A fitted model's guesses for real and hypothetical materials (not first-principles results)

When amorphous As89Ti8Mg3 oxide is calculated with ML-HSE06 (remark: a learned potential made the glass), the predicted bandgap with tail states is 4.34 eV.